Estimated by a model fitted to DFT

Within estimated hybrid DFT (HSE06), Ca on In's site next to Si on In's site in bixbyite In2O3 [Ia-3] is found to have a binding energy (positive if they attract) (Ca_In(-1) + Si_In(+1) → Ca_In–Si_In(0)) of 0.67 eV.

The complex formed by an O atom occupying a N lattice site and a Na atom occupying an Al lattice site in wurtzite AlN [#186] was studied in ML-hybrid DFT (HSE06), where its binding energy (positive if they attract) (Na_Al(-2) + O_N(+1) → Na_Al–O_N(-1)) equals 2.22 eV.

The complex formed by a H interstitial defect and a Ge atom occupying a Zn lattice site in wurtzite ZnO [#186] was studied in estimated hybrid DFT (HSE06), where its binding energy (positive if they attract) (Ge_Zn(0) + H_i(+1) → Ge_Zn–H_i(+1)) equals 0.57 eV.

The complex formed by a Na atom occupying a Mg lattice site and a C atom occupying an O lattice site in MgO [#225] was studied in surrogate hybrid DFT (HSE06), where its binding energy (positive if they attract) (C_O(+2) + Na_Mg(-1) → C_O–Na_Mg(+1)) equals 1.37 eV.

Within surrogate hybrid DFT (HSE06), the complex formed by a Sc atom occupying a Zr lattice site and a S atom occupying an O lattice site in m-ZrO<sub>2</sub> is found to have a binding energy (positive if they attract) (between neutral defects) of 1.45 eV.

Sb on Si's site next to interstitial Co in diamond cubic Si [Fd-3m] was studied in surrogate hybrid DFT (HSE06), where its binding energy (positive if they attract) (Sb_Si(+1) + Co_i(0) → Sb_Si–Co_i(+1)) equals -0.11 eV.

Within surrogate hybrid DFT (HSE06), the complex formed by a substitutional Sn impurity and a substitutional Si impurity in cubic diamond (C) is found to have a binding energy (positive if they attract) (between neutral defects) of -3.18 eV.

Within ML-predicted hybrid DFT (HSE06), the complex formed by a Sn atom occupying a Ge lattice site and an Au atom occupying a Si lattice site in zinc-blende Si<sub>0.5</sub>Ge<sub>0.5</sub> (ordered alloy phase) is found to have a binding energy (positive if they attract) (Fermi level at the conduction band's bottom) of 0.12 eV.

Within surrogate hybrid DFT (HSE06), the complex formed by a Se atom occupying an O lattice site and a F atom occupying an O lattice site in alpha-quartz SiO<sub>2</sub> is found to have a binding energy (positive if they attract) (between neutral defects) of 0.64 eV.

The complex formed by a Sc atom occupying a Ti lattice site and a Nb atom occupying a Ti lattice site in anatase TiO<sub>2</sub> [#141] was studied in ML-hybrid DFT (HSE06), where its binding energy (positive if they attract) (Nb_Ti(+1) + Sc_Ti(0) → Nb_Ti–Sc_Ti(+1)) equals 0.02 eV.

Interstitial Li next to interstitial Li in cubic Sc2O3 [Ia-3] was studied in ML-estimated hybrid DFT (HSE06), where its binding energy (positive if they attract) (Li_i(+1) + Li_i(+1) → Li_i–Li_i(+2)) equals -0.12 eV.

Within surrogate hybrid DFT (HSE06), the complex formed by a F atom occupying a C lattice site and a Be atom occupying a Si lattice site in 3C-SiC [#216] (remark: shallow levels aren't counted) is found to have a transition level above valence band (+1/0) of 1.71 eV.

Lu on Al's site next to N on O's site in θ-Al2O3 [C2/m] was studied in surrogate hybrid DFT (HSE06), where its binding energy (positive if they attract) (Lu_Al(0) + N_O(+2) → Lu_Al–N_O(+2)) equals 0.26 eV.

Within ML-predicted hybrid DFT (HSE06), the complex formed by a Si atom occupying a La lattice site and a Ca atom occupying a La lattice site in rhombohedral AlLaO<sub>3</sub> [#167] is found to have a binding energy (positive if they attract) (Ca_La(-1) + Si_La(-1) → Ca_La–Si_La(-2)) of 0.02 eV.

The complex formed by a Si atom occupying a Hf lattice site and a Fe atom occupying a Hf lattice site in monoclinic HfO<sub>2</sub> was studied in ML-predicted hybrid DFT (HSE06), where its binding energy (positive if they attract) (between neutral defects) equals 0.38 eV.

Within ML-predicted hybrid DFT (HSE06), the complex formed by a Te atom occupying an As lattice site and a Be atom occupying a Ga lattice site in zinc-blende GaAs [#216] is found to have a binding energy (positive if they attract) (Be_Ga(-1) + Te_As(+1) → Be_Ga–Te_As(0)) of 0.48 eV.

Diffusion of the Ba<sub>N</sub>-v<sub>N</sub> complex in WC-type TaN was studied in surrogate DFT (r2SCAN), where its migration barrier equals 4.53 eV.

Within estimated hybrid DFT (HSE06), the complex formed by a Sr atom occupying an In lattice site and a Be atom occupying an In lattice site in zinc-blende InP [#216] is found to have a binding energy (positive if they attract) (between neutral defects) of 0.83 eV.

Within surrogate hybrid DFT (HSE06), Ge on Ga's site next to P on O's site in β-Ga2O3 [C2/m] (remark: shallow levels aren't counted) is found to have a transition level above valence band (+4/+2) of 1.38 eV.

Within estimated hybrid DFT (HSE06), the complex formed by a Cl interstitial defect and a Zn atom occupying a Sr lattice site in tetragonal TiSrO<sub>3</sub> [#140] (remark: shallow levels aren't counted) is found to have a transition level above valence band (0/-1) of 2.66 eV.

Within surrogate hybrid DFT (HSE06), the complex formed by an I atom occupying a N lattice site and a Cl atom occupying a N lattice site in hexagonal GaN (remark: shallow levels aren't counted) is found to have a transition level above valence band (+4/+2) of 2.22 eV.

Within surrogate hybrid DFT (HSE06), the complex formed by a Cl interstitial defect and a Nb atom occupying a Ge lattice site in rutile GeO<sub>2</sub> (remark: shallow levels aren't counted) is found to have a transition level above valence band (+2/0) of 2.53 eV.

The complex formed by a P atom occupying a Ga lattice site and an Ag atom occupying a Zn lattice site in ZnGaInO<sub>4</sub> [#10] (ordered alloy phase) was studied in ML-hybrid DFT (HSE06), where its binding energy (positive if they attract) (Fermi level at mid-gap) equals 0.89 eV.

Within ML-hybrid DFT (HSE06), the complex formed by a Na atom occupying a B lattice site and a Cl atom occupying a N lattice site in h-BN [#194] is found to have a binding energy (positive if they attract) (Cl_N(+1) + Na_B(-2) → Cl_N–Na_B(-1)) of 3.88 eV.